# Neural-network predictions for known or invented materials (not simulated directly)

amorphous silicon-antimony-selenium-sulfur (6 at.% Si, 19 at.% Sb, 19 at.% Se and 56 at.% S) by ML-r2SCAN+rVV10 (remark: a learned potential made the glass) => Young's modulus E 15.7 GPa